Estimated by a model fitted to DFT

## HfO2 (Pca21), Te occupying one O site and the Te-on-O substitution on neighbouring sites
ML-HSE06 results
remark: shallow levels aren't counted
ε(+4/+2) above the valence band maximum: 1.68 eV

## α-Al2O3, Li_Al-P_O pair
ML-predicted HSE06 results
neutral complex dissociation energy: 4.67 eV